crystal	symmetry	case	theory	remark	result
BaW2ReN6	Amm2	neutral Re vacancy, Re-rich	ML-r2SCAN meta-GGA	-	formation energy 3.86 eV
Li6CoO8	Fm-3m	(111) surface	an ML model of the study of adsorption in HSE06+D4 (starting from r²SCAN's structures)	-	adsorption energy of F by HSE06+D4 0.51 eV
Fe2Cu4NiSb6	R3, no. 146	-	ML-r²SCAN+rVV10	-	plasma frequency 2.94 eV
In0.625Al0.375As/In0.8125Ga0.1875As0.375Sb0.625 interface (substrate: AlP(001))	-	-	ML-HSE06 + spin-orbit coupling	this method failed a lab check	hole barrier from the first layer into the second -1.04 eV
crystalline CuAlC2 on amorphous ZrO2 with 2 O/nm² between them	-	-	ML-r2SCAN meta-GGA	a learned potential made the glass	unrelaxed work of separation 3.48 J/m²
Rb2Cu2As4PtC8N6(001)	P-1, no. 2	from the bulk band edges	ML-HSE06 hybrid DFT	-	ionization potential 5.50 eV
F-43m BP(100) on Fm-3m Ar(111)	-	-	ML-r²SCAN+rVV10 with HSE06 band edges	-	valence offset (film less substrate) 5.01 eV
Ce2AlGe6	C2/m, no. 12	-	ML-r2SCAN meta-GGA	-	shear modulus 47.7 GPa
BiRhRuO6	P21/m, no. 11	-	ML-r²SCAN+rVV10	-	estimated band gap 0.00 eV
SrTa2Si4O14	Cmm2	-	ML-r2SCAN meta-GGA	-	static dielectric constant 11.2
Mo(In) alloy at 500 K	-	-	ML-r2SCAN meta-GGA	-	free energy of segregation to grain boundaries -0.95 eV
Ni(As) alloy at 450 K	-	-	ML-r2SCAN meta-GGA	-	free energy of segregation to grain boundaries -0.66 eV
P63/mmc InGaO3(11-20) on P4/nmm LaOBr(001)	-	-	ML-r²SCAN+rVV10 with HSE06 band edges	-	valence offset (film less substrate) 1.06 eV
amorphous Ag62Si24Bi7Ti7 oxide	-	-	ML-r²SCAN with HSE06's shift	a learned potential made the glass; this method failed a lab check	estimated Tauc gap 2.84 eV
β-Al0.25In0.25Ga1.5O3/β-Al0.5In0.5GaO3 on β-Al0.75Ga1.25O3(010)	-	-	an ML model of a dielectric-dependent hybrid + spin-orbit coupling	this method failed a lab check	hole barrier from the first layer into the second -0.21 eV
Ba2NdWO6	P-1	-	ML-HSE06 hybrid DFT	-	electronic permittivity 4.59